the Ir(111)–Ta3N5(011) interface was studied in ML-r²SCAN+rVV10 with HSE06 band edges, where its φBn equals 0.5 eV.

Within ML-r²SCAN+rVV10 with HSE06 band edges, the Al(111)–InTaO4(−111) interface is found to have a φBn of 1.3 eV.

Within ML-r²SCAN+rVV10 with HSE06 band edges, the Cu(111)–BaO(001) interface is found to have a φBn of 1.7 eV.

Within ML-r²SCAN+rVV10 with HSE06 band edges, the Al3Sc(111)–Zr-ended CaZrO3(010) interface is found to have a φBn of 1.6 eV.

the Cd(0001)–K-ended KMgF3(001) interface was studied in ML-r²SCAN+rVV10 with HSE06 band edges, where its φBn equals 4.8 eV.

Within ML-r²SCAN+rVV10 with HSE06 band edges, Cu(111) on Si3N4(0001) (β-silicon nitride structure) is found to have a φBn of 3.8 eV.

Within ML-r²SCAN+rVV10 with HSE06 band edges, the Mo(110)–MgO(110) interface is found to have a φBn of 2.6 eV.

Within ML-r²SCAN+rVV10 with HSE06 band edges, the Pd(001)–LiGaO2(100) interface is found to have a φBn of 2.2 eV.

Within ML-r²SCAN+rVV10 with HSE06 band edges, the Pd(111)–Li-ended LiAlO2(101) interface is found to have a φBn of 3.4 eV.

Within ML-r²SCAN+rVV10 with HSE06 band edges, the Hf(0001)–NaCl(110) interface is found to have a φBn of 1.5 eV.

the Au(001)–ScPO4(100) interface was studied in ML-r²SCAN+rVV10 with HSE06 band edges, where its φBn equals 2.5 eV.

Within ML-r²SCAN+rVV10 with HSE06 band edges, the Na(110)–LaOBr(001) interface is found to have a φBn of 0.4 eV.

Within ML-r²SCAN+rVV10 with HSE06 band edges, the In(101)–ScN(001) interface is found to have a φBn of -0.4 eV.

TiAl(101) on AlN(11−20) (wurtzite structure) was studied in ML-r²SCAN+rVV10 with HSE06 band edges, where its φBn equals 2.6 eV.

Within ML-r²SCAN+rVV10 with HSE06 band edges, the Fe(110)–SrF2(110) interface is found to have a φBn of 3.2 eV.

Within ML-r²SCAN+rVV10 with HSE06 band edges, the Au(111)–NaCl(110) interface is found to have a φBn of 3.6 eV.

Within ML-r²SCAN+rVV10 with HSE06 band edges, the Ag(111)–Ta3N5(011) interface is found to have a φBn of 0.0 eV.

Within ML-r²SCAN+rVV10 with HSE06 band edges, the Pd(001)–ZnF2(110) interface is found to have a φBn of 1.8 eV.

Within ML-r²SCAN+rVV10 with HSE06 band edges, the Au(111)–TeO2(101) interface is found to have a φBn of 1.9 eV.

Within ML-r²SCAN+rVV10 with HSE06 band edges, V(110) on LiCl(110) (rock salt structure) is found to have a φBn of 2.5 eV.

Within ML-r²SCAN+rVV10 with HSE06 band edges, the Zn(0001)–LiF(001) interface is found to have a φBn of 5.9 eV.

Within ML-r²SCAN+rVV10 with HSE06 band edges, the Au(111)–La2O3(0001) interface is found to have a φBn of 3.2 eV.

Within ML-r²SCAN+rVV10 with HSE06 band edges, Au(111) on ZnF2(110) (rutile structure) is found to have a φBn of 1.5 eV.

the CoAl(110)–GaN(11−20) interface was studied in ML-r²SCAN+rVV10 with HSE06 band edges, where its φBn equals 1.2 eV.